{"formula": "Ni₂Ga₃Sb", "sg": "R3m", "xc": "ML-r2SCAN", "heat of formation [eV per atom]": -0.26}
{"formula": "melt-quenched amorphous Nb–As–Se (43 at.% Nb, 28 at.% As and 29 at.% Se)", "xc": "ML-r2SCAN+rVV10", "remark": "a learned potential made the glass", "mass density (ρ) [g cm⁻³]": 6.23}
{"formula": "Ni (110)–monolayer WSi₂N₄ interface", "xc": "ML-r2SCAN+rVV10 with HSE06 band edges", "remark": "this method failed a lab check", "Schottky barrier Φ_n [eV]": 0.39}
{"formula": "bilayer Pd(OH)2", "xc": "ML-r2SCAN+rVV10", "remark": "this method failed a lab check", "reversible work of separation per unit interface area [J m-2]": 0.729}
{"formula": "melt-quenched amorphous Sc-Si-O-N (cation ratio Sc:Si = 89:11, N/(N+O) = 0.48)", "xc": "ML-r2SCAN+rVV10", "remark": "a learned potential made the glass", "mass density (ρ) [g cm⁻³]": 3.73}
{"formula": "LiPrSi₂O₆", "sg": "C2/c", "xc": "ML-r2SCAN", "optical dielectric constant": 2.93}
{"formula": "MgFe₃NiPd₁₂Ru", "sg": "P-4m2", "xc": "ML-r2SCAN", "heat of formation [eV per atom]": -0.16}
{"formula": "rhombohedral Al₂O₃ (0001) covered by Ca₄As₂O (103)", "xc": "ML-r2SCAN+rVV10 with HSE06 band edges", "valence band step from Al₂O₃ to Ca₄As₂O [eV]": 4.02}
{"formula": "Cu₂MgGeSe₄", "sg": "Pmn2₁", "case": "Cu–Mg antisite pair, charge: 0", "xc": "ML-r2SCAN", "antisite pair formation energy (nearby sites) [eV]": 0.18}
{"formula": "KAlAs2O7", "sg": "P1", "xc": "ML-r2SCAN, quasi-harmonic to first order", "average linear CTE at 300 K (r2SCAN) [ppm/°C]": 10.9}
{"formula": "AlNbO₄", "sg": "C2/m", "case": "titanium substitutional on aluminum", "xc": "ML-r2SCAN with HSE06 band edges", "remark": "further charges may be stable", "charge-state transition level (0/+) referenced to the VBM [eV]": 4.07}
{"formula": "amorphous Hf52Nb48 oxide", "xc": "ML-r2SCAN+rVV10", "remark": "a learned potential made the glass", "modulus of elasticity in tension [GPa]": 106}